Calculated results with some random noise added

β-gallium oxide, interstitial K diffusion, 1+ charge state by approximate r2SCAN meta-GGA → migration barrier (along [0 1 0]) 0.58 eV
wurtzite AlN (space group P63mc), O on N's site next to Zr on Al's site by approximate HSE06 hybrid DFT → binding energy (positive if they attract) (between neutral defects) 0.76 eV
m-hafnium oxide, N–vacancy complex (NO–VO) by approximate HSE06 hybrid DFT (remark: the host may rearrange around N_O–v_O(+7); N_O–v_O(+7) may not be converged; the host may rearrange around N_O(+6); N_O(+6) may not be converged) → binding energy (positive if they attract) (Fermi level at the host's own trapped hole's level) -1.45 eV
α-quartz germanium dioxide, Al–Al complex (AlGe–AlGe) by approximate HSE06 hybrid DFT (remark: the host may rearrange around Al_Ge–Al_Ge(+1); a lower state of Al_Ge–Al_Ge(+1) may be missing) → binding energy (positive if they attract) (Al_Ge(0) + Al_Ge(+1) → Al_Ge–Al_Ge(+1)) 1.97 eV
low quartz (silica), Sn–Na complex (Sn$_{Si}$–Na$_{i}$) by approximate HSE06 hybrid DFT (remark: the host may rearrange around Sn_Si–Na_i(-1)) → transition level above valence band (0/-1) 4.94 eV
bixbyite indium oxide (space group #206), C–Ga complex (CO–GaIn) by approximate HSE06 hybrid DFT → binding energy (positive if they attract) (between neutral defects) 1.35 eV
wurtzite gallium nitride, Al–C complex (AlGa–CN) by approximate HSE06 hybrid DFT → transition level above valence band (+3/0) -0.11 eV
alpha-alumina, Ga–La complex (GaAl–LaAl) by approximate HSE06 hybrid DFT → binding energy (positive if they attract) (Ga_Al(0) + La_Al(0) → Ga_Al–La_Al(0)) 0 eV
rhombohedral lanthanum aluminate, interstitial K diffusion, 1+ charge state by approximate HSE06 hybrid DFT → migration barrier (in all three dimensions) 1.64 eV
wurtzite zinc oxide, Va$_{Zn}$-mediated Al$_{Zn}$ diffusion, 1- charge state by approximate r2SCAN meta-GGA → migration barrier (within the (0 0 1) plane) 1.58 eV
monoclinic zirconia, Ca–Ca complex (CaZr–CaZr) by approximate HSE06 hybrid DFT → binding energy (positive if they attract) (Fermi level at the conduction band's bottom) -0.57 eV
zinc-blende indium phosphide (space group #216), Si–Sn complex (SiIn–SnIn) by approximate HSE06 hybrid DFT (remark: at or just beyond a band edge in HSE06) → transition level above valence band (+2/+1) 1.11 eV
4H-silicon carbide, vanadium-on-Si substitution neighboring a H interstitial by approximate HSE06 hybrid DFT → binding energy (positive if they attract) (vanadium_Si(+1) + H_i(+1) → vanadium_Si–H_i(+2)) 0.61 eV
HfSiO4 (space group I41/amd), Al on Si's site next to Al on Si's site by approximate HSE06 hybrid DFT → binding energy (positive if they attract) (between neutral defects) 0.68 eV
beta-silicon nitride, B–P complex (BSi–PSi) by approximate HSE06 hybrid DFT → transition level above valence band (+1/0) 0.1 eV
diamond-cubic germanium (space group #227), N–N complex (NGe–NGe) by approximate HSE06 hybrid DFT → binding energy (positive if they attract) (Fermi level at mid-gap) 1.85 eV
zinc-blende GaAs (space group F-43m), Sn on Ga's site next to a vacancy of As by approximate HSE06 hybrid DFT (remark: Sn_Ga–v_As can rearrange into a lower defect; v_As can rearrange into a lower defect) → binding energy (positive if they attract) (between neutral defects) 2 eV
diamond cubic Si (space group Fd-3m), Ge on Si's site next to interstitial F by approximate HSE06 hybrid DFT → binding energy (positive if they attract) (between neutral defects) 0.03 eV
rock-salt magnesium oxide, B–Li complex (BMg–LiMg) by approximate HSE06 hybrid DFT → binding energy (positive if they attract) (B_Mg(+1) + Li_Mg(0) → B_Mg–Li_Mg(+1)) 0.9 eV
rutile titanium dioxide, interstitial Au diffusion, 3+ charge state by approximate HSE06 hybrid DFT (remark: The test that the top is a first-order saddle didn't settle) → migration barrier (along [0 0 1]) 0.83 eV
HZO (space group #7), N–N complex (NO–NO), an ordered alloy by approximate HSE06 hybrid DFT (remark: N_O–N_O(+4) may not be converged) → transition level below conduction band (+4/+3) 4.31 eV
InGaZnO4 (space group P2/m), F on O's site next to Si on Ga's site, an ordered alloy by approximate HSE06 hybrid DFT → binding energy (positive if they attract) (between neutral defects) -0.29 eV
zirconium silicate (space group #141), P–vacancy complex (PSi–VSi) by approximate HSE06 hybrid DFT (remark: P_Si–v_Si can rearrange into a lower defect; the host may rearrange around v_Si(-1); v_Si can rearrange into a lower defect) → binding energy (positive if they attract) (P_Si(+1) + v_Si(-1) → P_Si–v_Si(0)) -0.31 eV